Surrogate-model predictions for known or invented materials (not simulated directly)

At the ML-DFT-r2SCAN level, monoclinic Cu₃Ge₂W₆CO₂₄ in P2₁/c, #14 shows a bulk modulus of 140 GPa.